Estimated by a model fitted to DFT

Formula; Space group; System; Method; Remark; Result
molybdenite (MoS2); P63/mmc; Si substituting for Mo paired with interstitial S; ML-estimated HSE06; shallow levels aren't counted; (+1/0) level measured from the valence band maximum 0.06 eV
zircon-type ZrSiO4; -; C-on-Zr substitution next to substitutional Hf on the Zr site; ML-predicted HSE06; shallow levels aren't counted; thermodynamic +1/0 level above the valence band 0.72 eV
zinc-blende SiGe; F-43m; single C atom replacing Si and a single N interstitial on neighbouring sites, an ordered alloy; surrogate HSE06; shallow levels aren't counted; thermodynamic 0/-1 level above the valence band 0.62 eV
β-Si3N4; P63/m; vacancy of N next to interstitial vanadium (V, which isn't a vacancy); surrogate HSE06; shallow levels aren't counted; transition level above valence band (+2/+1) 0.98 eV
diamond cubic Si; Fd-3m; substitutional S on the Si site paired with Mn at a site normally held by Si at nearest-neighbour distance; ML-HSE06; shallow levels aren't counted; +1/0 thermodynamic level (from VBM) 0.97 eV
zinc-blende GaAs; -; nearest-neighbour pair of Ag occupying one Ga site and the H_i defect; ML-estimated HSE06; shallow levels aren't counted; 0/-1 charge-state transition energy above the VBM 0.2 eV
baddeleyite-type HfO2; -; nearest-neighbor pair of a Mn atom at an interstitial site and Nb replacing a Hf atom; estimated HSE06; shallow levels aren't counted; location of ε(+1/0) above the valence band edge 3.64 eV
c-In2O3; -; extra, interstitial Li atom beside N in place of one O atom; surrogate HSE06; shallow levels aren't counted; position of the +1/0 level above the VBM 1.41 eV